Rough figures, taken from calculations and perturbed at random.

Note that the approximate HSE06 + spin-orbit coupling valence band lineup (first layer measured from the second layer) for the interface of Ge with Sn0.0625Si0.9375, (001) orientation, at the in-plane lattice constant of Si is about 0.71 eV.
We consider the interface of Al0.9375In0.0625N with GaN, (0001) orientation, at the in-plane lattice constant of AlN (remark: this method failed a lab check: barrier for holes), for which the approximate HSE06 + spin-orbit coupling valence band lineup (first layer measured from the second layer) is -0.91 eV.
For reference, the approximate dielectric-dependent hybrid + spin-orbit coupling valence band lineup (first layer measured from the second layer) for β-Al1.25In0.25Ga0.5O3/β-Al1.25Ga0.75O3 on β-Al1.25Ga0.75O3(001) (remark: this method failed a lab check: barrier for holes) is about -0.04 eV.
Within approximate HSE06 + spin-orbit coupling, the valence band lineup (first layer measured from the second layer) for the interface of Zn0.8125Hg0.1875Se with ZnSe, (001) orientation, at the in-plane lattice constant of GaAs comes to about 0.3 eV.
As for the interface of GaSb0.375P0.625 with In0.1875Ga0.8125As0.4375P0.5625, (001) orientation, at the in-plane lattice constant of In0.4375Al0.5625P, the valence band lineup (first layer measured from the second layer) with approximate HSE06 + spin-orbit coupling comes out at 0.40 eV.
Next is the interface of Ga0.375Al0.625P with GaP, (110) orientation, at the in-plane lattice constant of GaP, where approximate HSE06 + spin-orbit coupling puts the valence band lineup (first layer measured from the second layer) at about -0.35 eV.
The approximate dielectric-dependent hybrid + spin-orbit coupling valence band lineup (first layer measured from the second layer) for the interface of β-Ga2O3 with β-AlGaO3, (010) orientation, at the in-plane lattice constant of β-Al0.25Ga1.75O3 (remark: this method failed a lab check: barrier for holes) is 0.06 eV.
We consider the interface of In0.1875Al0.8125As0.9375P0.0625 with GaAs, (001) orientation, at the in-plane lattice constant of GaAs, for which the approximate HSE06 + spin-orbit coupling valence band lineup (first layer measured from the second layer) is about -0.57 eV.
Density functional theory with approximate HSE06 + spin-orbit coupling puts the valence band lineup (first layer measured from the second layer) for Hg0.25Cd0.75S0.875Se0.125/Hg0.25Cd0.75S on InP(001) at 0.25 eV.
Evaluating the valence band lineup (first layer measured from the second layer) for the interface of Al0.625Ga0.375As0.3125P0.6875 with Ga0.375Al0.625As, (001) orientation, at the in-plane lattice constant of AlAs0.125P0.875 with approximate HSE06 + spin-orbit coupling gives about -0.36 eV.
Result for the interface of GaSb with Al0.1875In0.8125As, (001) orientation, at the in-plane lattice constant of AlP0.25Sb0.75, approximate HSE06 + spin-orbit coupling level, valence band lineup (first layer measured from the second layer): about 1.0 eV.
Turning to In0.8125Al0.1875As0.875P0.125/In0.25Ga0.75As on InP(001), the approximate HSE06 + spin-orbit coupling valence band lineup (first layer measured from the second layer) amounts to -0.19 eV.
At the approximate HSE06 + spin-orbit coupling level, the valence band lineup (first layer measured from the second layer) for the interface of Si0.3125Ge0.59375Sn0.09375 with Ge, (001) orientation, at the in-plane lattice constant of Si0.5Ge0.5 is -0.2 eV.
Evaluating the valence band lineup (first layer measured from the second layer) for the interface of CdS0.625Se0.25Te0.125 with Hg0.375Cd0.625S0.4375Se0.5Te0.0625, (001) orientation, at the in-plane lattice constant of InP with approximate HSE06 + spin-orbit coupling gives -0.1 eV.
Approximate HSE06 + spin-orbit coupling puts the valence band lineup (first layer measured from the second layer) for the interface of Mg0.75Hg0.25Te with MgTe, (001) orientation, at the in-plane lattice constant of CdTe at about 0.2 eV.
Evaluating the valence band lineup (first layer measured from the second layer) for the interface of Al0.5In0.5P with AlP0.4375As0.5625, (001) orientation, at the in-plane lattice constant of GaAs with approximate HSE06 + spin-orbit coupling gives -0.33 eV.
The valence band lineup (first layer measured from the second layer) that approximate HSE06 + spin-orbit coupling assigns to InP/Hg0.3125Zn0.5Mg0.1875S0.5625Te0.4375 on InP(110) is about 0.20 eV.
